Estimates for ideal, clean interfaces

Formula  Method  Remark  Result
TaN (10$\bar{1}$0) (P$\bar{6}$m2)/cubic RuSi (100) interface  ML-predicted r²SCAN+rVV10  this method failed a lab check: work of separation  separation work 2.6 J m-2
cubic Nb (110)/trigonal SrSb$_2$O$_6$ (10$\bar{1}$2) interface  ML-predicted r²SCAN+rVV10  this method failed a lab check: work of separation  separation work 3.44 J m-2
TiAl(101) on NiGe(011) (MnP structure)  ML-predicted r²SCAN+rVV10  this method has passed no lab check, and failed one on pairs that react  ideal work of separation (W$_{sep}$) 2.61 J m-2
hexagonal YSi$_2$ (10$\bar{1}$1)/hexagonal C (0001) interface  ML-predicted r²SCAN+rVV10  -  separation work 0.27 J m-2